K2SrO2 (Pbcn) was studied in ML-DFT (r2SCAN), where its effective mass of electrons equals 0.44 m₀.
Within ML-DFT (r2SCAN), the barium niobium gold nitride Ba₁₈Nb₆Au₉N₈ (F4̄3m, #216) is found to have an E_form of -0.75 eV/atom.
Within ML-hybrid DFT (HSE06), Mg₉Al₂Ge₃Ru₃O₂₄ (P1̄, #2) is found to have a high-frequency dielectric constant ε_∞ of 4.02.
Si₀.₆₅La₀.₂₆Zr₀.₀₉O₁.₈₇ glass was studied in ML-r2SCAN with HSE06's shift (remark: a learned potential made the glass; this method failed a lab check), where its predicted optical band gap (Tauc) equals 6.13 eV.
monoclinic CuAl(112̄) on orthorhombic LiB₃O₅(100) was studied in ML-r2SCAN+rVV10 with HSE06 band edges (remark: this method failed a lab check), where its n-SBH equals 2.73 eV.
Within ML-r2SCAN+rVV10, the (010) surface of LiSi2O3(OH)3 (Pmn21) is found to have a surface energy of 0.33 J/m².
Within ML-r2SCAN+rVV10, Pb(111) on LiF(001) (rock salt structure) (remark: this method failed a lab check) is found to have a W_sep of 0.25 J/m².
Within ML-hybrid DFT (HSE06), K2Pb3Br8 (C2/m) is found to have a predicted E_g of 4.00 eV.
Cu₇H₁₃N₃ (P2₁2₁2, #18) was studied in ML-hybrid DFT (HSE06), where its predicted E_g equals 0.73 eV.
Within ML-DFT (PBEsol), the (100) surface of Ca2Cu2Zn (Immm) is found to have a work function φ of 2.47 eV.
Within ML-r2SCAN+rVV10, a film of hexagonal La(0001) on tetragonal TlInSe₂(110) (remark: this method failed a lab check) is found to have a W_sep of 1.61 J/m².
Rh(001) on PbF2(110) (fluorite structure) was studied in ML-r2SCAN+rVV10 with HSE06 band edges, where its n-SBH equals 2.70 eV.
Within ML-DFT (r2SCAN), SiO₂ with a FeRu overlayer (remark: a learned potential made the glass; this method failed a lab check) is found to have an effective work function of the metal on the dielectric of 4.38 eV.
Within ML-DFT (r2SCAN), HfSiO₄ with a SbZr overlayer (remark: a learned potential made the glass; this method failed a lab check) is found to have an effective work function of the metal on the dielectric of 4.19 eV.
Within an ML model of the study of a defect (r2SCAN+rVV10, against HSE06's band edges), Ni at the Pd position (Ni(Pd)) in palladium(IV) oxide (P3̄m1, #164) (remark: further charges may be stable) is found to have a formation energy of the defect with the Fermi level at mid-gap, under growth conditions that favour it of 1.19 eV.
Within ML-HSE06 with spin-orbit coupling where it matters, averaged at 300 K, over all directions, SiPSe (Pnna, #52) is found to have a HSE06 mean hole effective mass m_h* of 1.35 m₀.